Predictions of a model fitted to DFT for known or invented materials:

CaZrO3–AgTaO3 heterointerface (substrate: PbSn0.75Ti0.25O3(001)) by an ML model of a dielectric-dependent hybrid + spin-orbit coupling (remark: this method failed a lab check) => band offset VBM(CaZrO3) − VBM(AgTaO3) -1.02 eV
β-AlIn0.25Ga0.75O3–β-Al0.5In0.25Ga1.25O3 heterointerface (substrate: β-Al1.25In0.5Ga0.25O3(010)) by an ML model of a dielectric-dependent hybrid + spin-orbit coupling (remark: this method failed a lab check) => band offset VBM(β-AlIn0.25Ga0.75O3) − VBM(β-Al0.5In0.25Ga1.25O3) -0.18 eV
LaAlO3/BaTi0.25Ge0.75O3 on BiAlO3(001) by an ML model of a dielectric-dependent hybrid + spin-orbit coupling (remark: this method failed a lab check) => band offset VBM(LaAlO3) − VBM(BaTi0.25Ge0.75O3) -0.05 eV
K0.5Na0.5SbO3–PbTiO3 heterointerface (substrate: SrTiO3(001)) by an ML model of a dielectric-dependent hybrid + spin-orbit coupling (remark: this method failed a lab check) => band offset VBM(K0.5Na0.5SbO3) − VBM(PbTiO3) -1.84 eV
NaNbO3–BaZrO3 heterointerface (substrate: SmScO3(001)) by an ML model of a dielectric-dependent hybrid + spin-orbit coupling (remark: this method failed a lab check) => band offset VBM(NaNbO3) − VBM(BaZrO3) 0.40 eV
SrHf0.75Ti0.25O3/CaHfO3 on LaScO3(001) by an ML model of a dielectric-dependent hybrid + spin-orbit coupling (remark: this method failed a lab check) => band offset VBM(SrHf0.75Ti0.25O3) − VBM(CaHfO3) 0.18 eV
Na0.5Ag0.5TaO3–LaGaO3 heterointerface (substrate: KTaO3(001)) by an ML model of a dielectric-dependent hybrid + spin-orbit coupling (remark: this method failed a lab check) => band offset VBM(Na0.5Ag0.5TaO3) − VBM(LaGaO3) 0.42 eV
KTa0.5Nb0.5O3/PbZrO3 on BaZr0.5Ti0.5O3(001) by an ML model of a dielectric-dependent hybrid + spin-orbit coupling (remark: this method failed a lab check) => band offset VBM(KTa0.5Nb0.5O3) − VBM(PbZrO3) -0.62 eV
AgNbO3–LaGa0.5In0.5O3 heterointerface (substrate: NdScO3(001)) by an ML model of a dielectric-dependent hybrid + spin-orbit coupling (remark: this method failed a lab check) => band offset VBM(AgNbO3) − VBM(LaGa0.5In0.5O3) 0.91 eV
β-Al0.5In0.25Ga1.25O3–β-(Al0.75In0.25)2O3 heterointerface (substrate: β-Ga2O3(−201)) by an ML model of a dielectric-dependent hybrid + spin-orbit coupling (remark: this method failed a lab check) => band offset VBM(β-Al0.5In0.25Ga1.25O3) − VBM(β-Al1.5In0.5O3) 0.20 eV
β-Al0.5In0.5GaO3–β-Al0.75In0.25GaO3 heterointerface (substrate: β-Al0.5Ga1.5O3(001)) by an ML model of a dielectric-dependent hybrid + spin-orbit coupling (remark: this method failed a lab check) => band offset VBM(β-Al0.5In0.5GaO3) − VBM(β-Al0.75In0.25GaO3) 0.29 eV
AgNbO3–BaZr0.5Sn0.5O3 heterointerface (substrate: SrHfO3(001)) by an ML model of a dielectric-dependent hybrid + spin-orbit coupling (remark: this method failed a lab check) => band offset VBM(AgNbO3) − VBM(BaZr0.5Sn0.5O3) 1.23 eV
CaZr0.75Ti0.25O3/KNbO3 on LaGaO3(001) by an ML model of a dielectric-dependent hybrid + spin-orbit coupling (remark: this method failed a lab check) => band offset VBM(CaZr0.75Ti0.25O3) − VBM(KNbO3) -0.23 eV
β-AlGaS3/β-Al1.5In0.5O3 on β-In0.25Ga1.75O3(010) by an ML model of a dielectric-dependent hybrid + spin-orbit coupling (remark: this method failed a lab check) => band offset VBM(β-AlGaS3) − VBM(β-Al1.5In0.5O3) 0.37 eV
β-Al0.5In0.5GaO3–β-Ga2O3 heterointerface (substrate: β-Al0.5In0.25Ga1.25O3(−201)) by an ML model of a dielectric-dependent hybrid + spin-orbit coupling (remark: this method failed a lab check) => band offset VBM(β-Al0.5In0.5GaO3) − VBM(β-Ga2O3) 0.37 eV
La0.5Bi0.5ScO3–SrSnO3 heterointerface (substrate: Ba0.5Pb0.5TiO3(001)) by an ML model of a dielectric-dependent hybrid + spin-orbit coupling (remark: this method failed a lab check) => band offset VBM(La0.5Bi0.5ScO3) − VBM(SrSnO3) 1.60 eV
β-AlIn0.25Ga0.75O3–β-Al1.25In0.25Ga0.5O3 heterointerface (substrate: β-Al0.25Ga1.75O3(010)) by an ML model of a dielectric-dependent hybrid + spin-orbit coupling (remark: this method failed a lab check) => band offset VBM(β-AlIn0.25Ga0.75O3) − VBM(β-Al1.25In0.25Ga0.5O3) 0.06 eV
Ba0.5Ca0.5Hf0.25Sn0.75O3/BaSnO3 on SrTiO3(001) by an ML model of a dielectric-dependent hybrid + spin-orbit coupling (remark: this method failed a lab check) => band offset VBM(Ba0.5Ca0.5Hf0.25Sn0.75O3) − VBM(BaSnO3) -0.03 eV
CaZrO3–KNbO3 heterointerface (substrate: SrTiO3(001)) by an ML model of a dielectric-dependent hybrid + spin-orbit coupling (remark: this method failed a lab check) => band offset VBM(CaZrO3) − VBM(KNbO3) -0.30 eV
β-Al0.25In0.25Ga1.5O3/β-AlIn0.25Ga0.75O3 on β-Al0.75Ga1.25O3(−201) by an ML model of a dielectric-dependent hybrid + spin-orbit coupling (remark: this method failed a lab check) => band offset VBM(β-Al0.25In0.25Ga1.5O3) − VBM(β-AlIn0.25Ga0.75O3) 0.19 eV
KTa0.25Nb0.75O3–SrGeO3 heterointerface (substrate: NaNbO3(001)) by an ML model of a dielectric-dependent hybrid + spin-orbit coupling (remark: this method failed a lab check) => band offset VBM(KTa0.25Nb0.75O3) − VBM(SrGeO3) -0.27 eV
β-Al0.75In0.5Ga0.75O3–β-AlIn0.25Ga0.75O3 heterointerface (substrate: β-Al1.5In0.5O3(010)) by an ML model of a dielectric-dependent hybrid + spin-orbit coupling (remark: this method failed a lab check) => band offset VBM(β-Al0.75In0.5Ga0.75O3) − VBM(β-AlIn0.25Ga0.75O3) 0.13 eV
NaTa0.25Sb0.75O3/PbTiO3 on Sr0.5Pb0.5TiO3(001) by an ML model of a dielectric-dependent hybrid + spin-orbit coupling (remark: this method failed a lab check) => band offset VBM(NaTa0.25Sb0.75O3) − VBM(PbTiO3) -1.81 eV
β-(Al0.375Ga0.625)2O3–β-AlIn0.5Ga0.5O3 heterointerface (substrate: β-AlGaO3(−201)) by an ML model of a dielectric-dependent hybrid + spin-orbit coupling (remark: this method failed a lab check) => band offset VBM(β-Al0.75Ga1.25O3) − VBM(β-AlIn0.5Ga0.5O3) -0.45 eV
KTaO3–LaScO3 heterointerface (substrate: Sr0.5Pb0.5SnO3(001)) by an ML model of a dielectric-dependent hybrid + spin-orbit coupling (remark: this method failed a lab check) => band offset VBM(KTaO3) − VBM(LaScO3) 0.07 eV
KTa0.25Nb0.75O3–CaSn0.5Ge0.5O3 heterointerface (substrate: LSAT(001)) by an ML model of a dielectric-dependent hybrid + spin-orbit coupling (remark: this method failed a lab check) => band offset VBM(KTa0.25Nb0.75O3) − VBM(CaSn0.5Ge0.5O3) 0.52 eV
Ba0.5Sr0.5ZrO3–BaSn0.25Ti0.75O3 heterointerface (substrate: SrZr0.75Hf0.25O3(001)) by an ML model of a dielectric-dependent hybrid + spin-orbit coupling (remark: this method failed a lab check) => band offset VBM(Ba0.5Sr0.5ZrO3) − VBM(BaSn0.25Ti0.75O3) -0.61 eV
BaTiO3/Ba0.5Ca0.5Zr0.25Hf0.75O3 on Ba0.5Pb0.5TiO3(001) by an ML model of a dielectric-dependent hybrid + spin-orbit coupling (remark: this method failed a lab check) => band offset VBM(BaTiO3) − VBM(Ba0.5Ca0.5Zr0.25Hf0.75O3) 0.82 eV
LaAl0.25Ga0.75O3–BiAlO3 heterointerface (substrate: Sr0.5Pb0.5SnO3(001)) by an ML model of a dielectric-dependent hybrid + spin-orbit coupling (remark: this method failed a lab check) => band offset VBM(LaAl0.25Ga0.75O3) − VBM(BiAlO3) -0.56 eV
Ba0.5Pb0.5TiO3–YScO3 heterointerface (substrate: KSbO3(001)) by an ML model of a dielectric-dependent hybrid + spin-orbit coupling (remark: this method failed a lab check) => band offset VBM(Ba0.5Pb0.5TiO3) − VBM(YScO3) 0.87 eV
AgTaO3–KTaO3 heterointerface (substrate: SrZr0.5Ti0.5O3(001)) by an ML model of a dielectric-dependent hybrid + spin-orbit coupling (remark: this method failed a lab check) => band offset VBM(AgTaO3) − VBM(KTaO3) 0.56 eV
BaHf0.5Ge0.5O3–KNbO3 heterointerface (substrate: SrTiO3(001)) by an ML model of a dielectric-dependent hybrid + spin-orbit coupling (remark: this method failed a lab check) => band offset VBM(BaHf0.5Ge0.5O3) − VBM(KNbO3) -0.14 eV